Surrogate-model predictions

1. monoclinic HfO2 [P21/c], Sr atom occupying a Hf site paired with a Cr interstitial: ML-estimated HSE06 (remark: shallow levels aren't counted) transition level above valence band (+3/+2) 0.22 eV
2. 4H-SiC [P63mc], complex of a H_C substitution and a Cr_i interstitial: ML-estimated HSE06 (remark: shallow levels aren't counted) transition level for +1/0 relative to the VBM 1.44 eV
3. Hf0.5Zr0.5O2 in hafnia's polar orthorhombic form, with Hf and Zr in alternate (001) planes, Ge-on-Zr substitution next to In substituting for Hf: surrogate HSE06 (remark: shallow levels aren't counted) ε(+1/0) − E_V 0.62 eV
4. beta-Ga2O3 [C2/m], first-neighbour pair formed by a vacancy on the Ga sublattice and the Ca-on-Ga substitution: ML-predicted HSE06 (remark: shallow levels aren't counted) transition level above valence band (+2/+1) 0.67 eV